KV3TeMoO13 [P-31c, no. 163] / ML-r2SCAN+rVV10 / bulk modulus B: 34.6 GPa
melt-quenched amorphous Si–Y–O–N (38.9 at.% Si, 2 at.% Y, 15.4 at.% O and 43.7 at.% N) / ML-r2SCAN+rVV10 (remark: a learned potential made the glass) / density: 3.06 g/cm3
Pb12P4O19 [C2/m, no. 12], neutral V_O, O-rich growth conditions / ML-r²SCAN / ΔEf: 3.79 eV
single-layer PtTe2/Cr(100) interface / ML-r2SCAN+rVV10 with HSE06 band edges (remark: this method failed a lab check) / n-type barrier height: 1.18 eV
melt-quenched amorphous Si–La–Y–O (18.8 at.% Si, 12.3 at.% La, 5.1 at.% Y and 63.8 at.% O) / ML-r²SCAN (remark: a learned potential made the glass) / ΔEf: -3.35 eV/atom
FeCo6Pt3 [C2/m, no. 12], neutral V_Pt, Pt-rich growth conditions / ML-r²SCAN / ΔEf: 1.88 eV
ThPd3B2 [P6/mmm, no. 191] / ML-r²SCAN / plasma energy: 5.03 eV
melt-quenched amorphous GaSiAsTeSe (atomic ratio Ga:Si:As:Te:Se = 7:3:36:44:10) / ML-HSE06 (remark: a learned potential made the glass) / estimated Eg (without band tails): 1.50 eV
RbS2AtO8 [Cm] / ML-r²SCAN / valence-band hole effective mass: 8.9 m_e
a-GaSiAs (atomic ratio Ga:Si:As = 67:8:25) / an ML model of a learned potential / density: 4.71 g/cm3
(110)-oriented Ca5VP4 surface [Cm, no. 8] / an ML model of the study of adsorption in HSE06 (starting from r2SCAN's structures) / energy of oxygen adsorption with the Heyd–Scuseria–Ernzerhof (HSE06) functional: -1.56 eV
amorphous SiO2–HfO2 dielectric stack incorporating an interlayer of germanium oxide / ML-r²SCAN (remark: a learned potential made the glass; this method failed a lab check; the HfO2 is largely crystalline) / threshold voltage shift ΔVth: -0.060 V
ZnTaO [Ibam] / ML-r²SCAN / estimated Eg: 0.00 eV
K4Au7Ge2 [R-3m, no. 166] / ML-r²SCAN / formation enthalpy: -0.34 eV/atom
La3CuSnSe7 [P6_3, no. 173], Mg_La / ML-HSE06 (remark: further charges may be stable) / charge-state transition level (0/-1) referenced to the VBM: 0.33 eV
N14H10 [P2_1, no. 4] / ML-HSE06 / estimated Eg: 5.66 eV